Estimated by a model fitted to DFT

Q: What does surrogate r2SCAN give for vanadium interstitial migration in HfO2 in P21/c (monoclinic, q = +5)?
A: The migration barrier is 2.13 eV.